| Formula | Theory | Remark | n-type Schottky barrier height [eV] |
|---|---|---|---|
| monolayer ZrSe2 on Mg(0001) | ML-r2SCAN+rVV10 with HSE06 band edges | this method failed a lab check | 0.2 |
| monolayer PtTe2 on Cd(0001) | ML-r2SCAN+rVV10 with HSE06 band edges | this method failed a lab check | 0.5 |
| Fe(110)/arsenene monolayer | ML-r2SCAN+rVV10 with HSE06 band edges | this method failed a lab check | 0.8 |
| ZrN(100)/InSe monolayer | ML-r2SCAN+rVV10 with HSE06 band edges | this method failed a lab check | 0.3 |
| WSi$_2$(110)/PtS$_2$ monolayer | ML-r2SCAN+rVV10 with HSE06 band edges | this method failed a lab check | 1.1 |
| Nb$_2$CS$_2$/SnSe$_2$ monolayer | ML-r2SCAN+rVV10 with HSE06 band edges | this method failed a lab check | 0.6 |
| Td-WTe$_2$/Bi$_2$Te$_3$ monolayer | ML-r2SCAN+rVV10 with HSE06 band edges | this method failed a lab check | -0.3 |
| Cd(10-10)/PtSe$_2$ monolayer | ML-r2SCAN+rVV10 with HSE06 band edges | this method failed a lab check | 0.7 |
| monolayer PtS2 on TaS2 | ML-r2SCAN+rVV10 with HSE06 band edges | this method failed a lab check | 1.7 |
| Nb(110)/antimonene monolayer | ML-r2SCAN+rVV10 with HSE06 band edges | this method failed a lab check | 0.8 |
| monolayer ZrSe2 on TaSe2 | ML-r2SCAN+rVV10 with HSE06 band edges | this method failed a lab check | 0.6 |
| Ca$_2$N/α-In$_2$Se$_3$ monolayer (octahedral In down) | ML-r2SCAN+rVV10 with HSE06 band edges | this method failed a lab check | -0.2 |
| Co(0001)/GeSe monolayer | ML-r2SCAN+rVV10 with HSE06 band edges | this method failed a lab check | 1.0 |
| monolayer BiOCl on Ru(0001) | ML-r2SCAN+rVV10 with HSE06 band edges | this method failed a lab check | -0.3 |
| NbS$_2$/HfSe$_2$ monolayer | ML-r2SCAN+rVV10 with HSE06 band edges | this method failed a lab check | 1.2 |
| VSe$_2$/ZrSe$_2$ monolayer | ML-r2SCAN+rVV10 with HSE06 band edges | this method failed a lab check | 0.4 |
| ZrSiTe/SnS$_2$ monolayer | ML-r2SCAN+rVV10 with HSE06 band edges | this method failed a lab check | 0.3 |
| Sc(0001)/Sb$_2$Te$_3$ monolayer | ML-r2SCAN+rVV10 with HSE06 band edges | this method failed a lab check | -0.2 |
| Cu(111)/BiOBr monolayer | ML-r2SCAN+rVV10 with HSE06 band edges | this method failed a lab check | -0.4 |
| NbN(100)/GeS monolayer | ML-r2SCAN+rVV10 with HSE06 band edges | this method failed a lab check | 0.6 |
| monolayer GeSe on Au(111) | ML-r2SCAN+rVV10 with HSE06 band edges | this method failed a lab check | 1.2 |
| monolayer WSSe (S side down) on NiSi2(110) | ML-r2SCAN+rVV10 with HSE06 band edges | this method failed a lab check | 0.9 |
| monolayer α-In2Se3 (tetrahedral In down) on Ru(0001) | ML-r2SCAN+rVV10 with HSE06 band edges | this method failed a lab check | 0.1 |
| Os(0001)/SnSe monolayer | ML-r2SCAN+rVV10 with HSE06 band edges | this method failed a lab check | 0.7 |
| monolayer TiS3 on RuAl(110) | ML-r2SCAN+rVV10 with HSE06 band edges | this method failed a lab check | 0.0 |
| monolayer h-BN on TiTe2 | ML-r2SCAN+rVV10 with HSE06 band edges | this method failed a lab check | 3.8 |
| monolayer BiOCl on TaC(100) | ML-r2SCAN+rVV10 with HSE06 band edges | this method failed a lab check | -0.5 |
| graphite/BiOI monolayer | ML-r2SCAN+rVV10 with HSE06 band edges | this method failed a lab check | -0.1 |
| Mo(111)/WSi$_2$N$_4$ monolayer | ML-r2SCAN+rVV10 with HSE06 band edges | this method failed a lab check | 0.3 |
| Ca$_2$N/arsenene monolayer | ML-r2SCAN+rVV10 with HSE06 band edges | this method failed a lab check | 0.6 |
| HfTe$_2$/SnO monolayer | ML-r2SCAN+rVV10 with HSE06 band edges | this method failed a lab check | 2.6 |
| HfN(100)/PtS$_2$ monolayer | ML-r2SCAN+rVV10 with HSE06 band edges | this method failed a lab check | 1.0 |